compound; theory; remark; electron barrier [eV]
NbB–GaAs(100) interface; ML-r2SCAN with HSE06 band edges; this method failed a lab check; 0.63
Hf4CuSi4–diamond(111) interface; ML-r2SCAN with HSE06 band edges; this method failed a lab check; 4.07
ScZn12 on 4H-SiC(000-1); ML-r2SCAN with HSE06 band edges; this method failed a lab check; 2.45
Pd–GaN(10-10) interface; ML-r2SCAN with HSE06 band edges; this method failed a lab check; 1.59
LaOs2–O-terminated diamond(100) interface; ML-r2SCAN with HSE06 band edges; this method failed a lab check; 3.70
ScB2–Si(110) interface, with interfacial Sr; ML-r2SCAN with HSE06 band edges; this method failed a lab check; 0.41
YNi–Ge(111) interface; ML-r2SCAN with HSE06 band edges; this method failed a lab check; 0.43
TaIr3–InAlAs2(001) interface; ML-r2SCAN with HSE06 band edges; this method failed a lab check; 0.65